Surrogate-model predictions

## diamond cubic elemental silicon [No. 227], C–P defect pair (CSi–PSi)
ML-predicted DFT-HSE06 results
binding energy E$_{b}$ for E$_{F}$ at midgap (energy cost of separating the pair): -0.57 eV

## wurtzite gallium mononitride, Be–Be defect pair (Be$_{\mathrm{i}}$–Be$_{\mathrm{i}}$)
ML-predicted DFT-HSE06 results
binding energy E$_{b}$ for E$_{F}$ at the CBM (energy cost of separating the pair): -0.05 eV

## w-aluminium nitride, As–Sn defect pair (AsAl–SnAl)
ML-DFT-HSE06 results
binding energy E$_{b}$ for (As$_{\mathrm{Al}}$-Sn$_{\mathrm{Al}}$)$^{-2}$ formed from As$_{\mathrm{Al}}^{-1}$ + Sn$_{\mathrm{Al}}^{-1}$ (energy cost of separating the pair): 0.66 eV

## monoclinic zirconium(IV) oxide, Cl–Mn defect pair (ClO–MnZr)
ML-DFT-HSE06 results
binding energy E$_{b}$ for neutral pair from neutral constituents (energy cost of separating the pair): 3.92 eV